These calculated values have been blurred a little, so none is exact

Compound, Case, Method, Thermodynamic +2/+1 level above the valence band [eV]
monoclinic HfO2, In occupying one Hf site in the first coordination shell of one Cu atom in an interstitial position, approximate HSE06, 0.61